{"compound": "PaIn2Br2Cl4", "space_group": "#12", "method": "ML-DFT-HSE06", "predicted band-gap energy [eV]": 3.0}
{"compound": "Ga2AsP", "space_group": "#115", "system": "oxygen substituting for phosphorus", "method": "ML-DD-RSH-CAM", "remark": "further charges may be stable", "E(0/−1) - E_VBM [eV]": 1.1}
{"compound": "Sn3Rh7", "space_group": "#119", "system": "(1 0 3)-oriented surface", "method": "ML-RPBE", "RPBE-calculated oxygen adsorption energy ΔE_O* [eV]": 0.7}
{"compound": "rhombohedral GeTe (11-20) covered by cubic FeSi (110)", "method": "ML-r2SCAN+rVV10 with HSE06 band edges", "valence band offset (FeSi relative to GeTe) [eV]": -0.6}
{"compound": "Bi2BeMg2", "space_group": "#36", "method": "ML-r2SCAN+rVV10", "hole mass [m_0]": 0.24}
{"compound": "CuCoAs2O7", "space_group": "P1", "method": "ML-r2SCAN+U", "hole mass [m_0]": 10}
{"compound": "Na3Ba2BiSe6", "space_group": "C2/m", "method": "ML-r2SCAN+rVV10", "effective mass of electrons [m_0]": 0.4}
{"compound": "Ba2SrAs4", "space_group": "Fdd2", "system": "C on As's site", "method": "ML-r2SCAN+rVV10 with HSE06 band edges", "remark": "further charges may be stable", "E(0/−1) - E_VBM [eV]": 1.1}
{"compound": "Mg2GeO4", "space_group": "Pnma", "system": "(100) surface, from the bulk band edges", "method": "ML-DFT-HSE06", "ionization potential [eV]": 6.8}
{"compound": "FeCa3O4", "space_group": "#12", "method": "ML-r2SCAN+U", "remark": "without LO-TO splitting", "highest phonon wavenumber at q = 0 (without LO–TO splitting) [1/cm]": 515}
{"compound": "a-Si–Mg–Ba–Al–O–N (24.9 at.% Si, 6.8 at.% Mg, 4.4 at.% Ba, 4 at.% Al, 45.5 at.% O and 14.4 at.% N)", "method": "ML-r2SCAN+rVV10", "remark": "a learned potential made the glass", "elastic modulus [GPa]": 99}
{"compound": "FeW2", "space_group": "Immm", "system": "(110) surface", "method": "an ML model of the study of adsorption in HSE06 (starting from r2SCAN+rVV10's structures)", "energy of adsorption of CO from the Heyd–Scuseria–Ernzerhof (HSE06) functional [eV]": -2.3}
{"compound": "Pb3Na2F8", "space_group": "#12", "method": "ML-DFT-r2SCAN", "formation energy [eV atom⁻¹]": -2.6}
{"compound": "Be3CdSe4", "space_group": "#215", "system": "cadmium-on-selenium antisite defect", "method": "ML-DFT-HSE06", "remark": "further charges may be stable", "E(0/−1) - E_VBM [eV]": 2.7}
{"compound": "MgZnSnGeAs4", "space_group": "I-4", "method": "ML-r2SCAN+rVV10", "predicted band-gap energy [eV]": 0.7}
{"compound": "MgSnSb2", "space_group": "I-42d", "method": "ML-GW (G0W0 from r2SCAN)", "predicted band-gap energy [eV]": 1.1}